formula; symmetry; system; functional; remark; result
cubic BaGeO₃; Pm3̄m; neutral v_Ge, in the germanium-rich limit; ML-r2SCAN; -; energy of formation 7.8 eV
Pnnm PtGe2(010) on Pna21 BeSiN2(100); -; -; ML-r²SCAN+rVV10 with HSE06 band edges; this method failed a lab check; Schottky barrier Φn 3.7 eV
triclinic SrCaH₂O₂F₂; P1̄; -; ML-r2SCAN; -; low-frequency dielectric constant 8
amorphous Si6Ge4Te82Se8; -; -; an ML model of a learned potential; -; mass density (ρ) 5.3 g cm⁻³